Surrogate-model predictions

Al₃Sc (111) coating on SiO₂ (101) (α-cristobalite type) | estimated r2SCAN+rVV10 (remark: this method failed a lab check: a work of adhesion's change between two substrates) | interfacial cleavage energy: 0.3 J/m²
HfRu (110)/AgCd₂GaS₄ (100) interface | estimated r2SCAN+rVV10 (remark: this method failed a lab check: work of separation) | work of separation (WoS): 2.5 J/m²
R-3m Bi(0001) on Pm-3m KMgH3(110) | estimated r2SCAN+rVV10 (remark: this method failed a lab check: work of separation) | work of separation (WoS): 0.3 J/m²
Al (111) coating on fluorite-type BaF₂ (111) | estimated r2SCAN+rVV10 (remark: this method failed a lab check: a work of adhesion's change between two substrates) | interfacial cleavage energy: 0.5 J/m²